Machine-learning estimates, not calculations

film of ZrSi2 (010) on tetragonal ZrO2 (101); ML-predicted r2SCAN+rVV10 (remark: this method failed a lab check: work of separation); work of separation: 1.6 J/m^2
film of SrNb4O6 (001) on Ba2ZrO4 (001); ML-predicted r2SCAN+rVV10 (remark: this method failed a lab check: work of separation); work of separation: 2.4 J/m^2
Zn (0001) on B-ended aluminium diboride-type ZrB2 (0001); ML-predicted r2SCAN+rVV10 (remark: this method has passed no lab check, and failed one on pairs that react); work of separation: 2.6 J/m^2
film of LaScO3 (100) on Rb2S (110); ML-predicted r2SCAN+rVV10; work of separation: 0.9 J/m^2